Neural-network predictions for known or invented materials

Formula	Space group	Method	Remark	Result
tetragonal Ru(CO)$_{6}$(BF$_{4}$)$_{2}$	I4/m, no. 87	ML-HSE	-	estimated E$_{gap}$ 6.40 eV
Mo$_{2}$C(111) (ζ-Fe2N type)–Cu(111) interface	-	ML-r2SCAN+rVV10	this method failed a lab check	work of separation 3.10 J m-2
triclinic BaCo$_{2}$(Sb$_{2}$O$_{7}$)$_{2}$	P$\bar{1}$, no. 2	ML-HSE	-	ion-clamped dielectric constant 3.92
CaWO$_{4}$(001) (scheelite type)–Ag(001) interface	-	ML-r2SCAN+rVV10 with HSE06 band edges	-	Schottky barrier Φ$_{n}$ 0.98 eV